Crystal & Symmetry & Theory & Remark & Result \\
\hline
In24IrAs7Se48 & P1 & ML-G0W0 with spin-orbit coupling & - & predicted band gap 1.30 eV \\
Li3Ce2AgSe6 & C2/m & ML-r2SCAN & - & mean electron effective mass 36 electron masses \\
SrAgF4 & I4/mcm & ML-r2SCAN & without LO-TO splitting & highest zone-center phonon frequency 446 cm⁻¹ \\
K4SrSi3O9 & Ama2 & ML-HSE06 & - & electronic permittivity 2.45 \\
Co4GaSe8 & F-43m & ML-r2SCAN & - & plasma frequency 1.64 eV \\
In0.3125Al0.6875As/GaAs heterostructure, (001) orientation, at the in-plane lattice constant of Al0.1875Ga0.8125P & - & ML-HSE06 + spin-orbit coupling & this method failed a lab check & hole barrier from the first layer into the second -0.24 eV \\
a-Ge26Se74 & - & an ML model of a learned potential & - & density 3.88 g/cm³ \\
CrHf3N6 & C2/m & ML-r2SCAN & - & formation energy -1.31 eV per atom \\